According to ML-RPBE, the (01-12) surface of Ca2VRh2 in R-3m has a RPBE ΔE_ads(*H) of -0.55 eV.
At the ML-RPBE level, the (001) surface of Pt2Mo3 in I4/mmm shows an E_ads of CH3 (RPBE) of 0.79 eV.
According to ML-DFT-r2SCAN, hexagonal LaMgTl(11-21) surface in P-62m has an Ead of H using r²SCAN of -0.95 eV.
At the ML-DFT-r2SCAN level, the (211) surface of BaSrZr2O6 in Fm-3m shows an Ead of H using r²SCAN of 0.61 eV.
At the ML-DFT-r2SCAN level, orthorhombic Co2HfAl(101) surface in Pnma shows an Ead of H using r²SCAN of -0.99 eV.
According to ML-DFT-r2SCAN, tetragonal Ti2CoRh(001) surface in P4/mmm has an Ead of H using r²SCAN of -0.85 eV.
At the ML-RPBE level, tetragonal VMo8(110) surface in I4/mmm shows a RPBE ΔE_ads(*O) of -1.62 eV.
According to ML-DFT-r2SCAN, hexagonal ZnW4S8(0001) surface in P63/mmc has a *H2O adsorption energy ΔE from r2SCAN of -1.09 eV.
At the ML-RPBE level, orthorhombic Zr3O2(010) surface in Pmn21 shows a RPBE ΔE_ads(*O) of -2.73 eV.
At the ML-RPBE level, tetragonal ZnAl2(111) surface in I4/mcm shows a RPBE ΔE_ads(*O) of -1.38 eV.
According to ML-RPBE, orthorhombic Y5Zn2BPt7(001) surface in Pmmn has an E_ads of CO (RPBE) of -0.89 eV.
At the ML model of the study of adsorption in HSE06+D4 (starting from r2SCAN's structures) level, hexagonal Ta2RhZn3(10-10) surface in P63/mmc shows an adsorption energy of oxygen from HSE06 with the D4 dispersion correction of -2.64 eV.
According to an ML model of the study of adsorption in HSE06 (starting from r2SCAN's structures), orthorhombic Mn2FeSi6(001) surface in Cmmm has an energy of adsorption of CO from the Heyd–Scuseria–Ernzerhof (HSE06) functional of -1.80 eV.
According to ML-RPBE, rhombohedral TaFe4Ag(10-11) surface in R3m has a RPBE ΔE_ads(*H) of -0.56 eV.
According to an ML model of the study of adsorption in HSE06+D4 (starting from r2SCAN's structures), the (110) surface of Ti3CN in C2/m has an adsorption energy of fluorine from HSE06 with the D4 dispersion correction of -3.16 eV.
At the ML-BEEF-vdW, on RPBE's structures level, orthorhombic Cs3NbGaGe7(001) surface in Pmm2 shows an E_ads(N) from BEEF-vdW of 0.71 eV.